Neural-network predictions for materials that may not exist (not simulated directly).

Calculations on O19Sc10Si2 (No. 36) with ML-r2SCAN shifted to the HSE06 gap yield a birefringence at long wavelengths of 0.034. With ML-r2SCAN+U, we obtain for NbO4Pd (No. 52) a mean phonon frequency of 361 cm-1.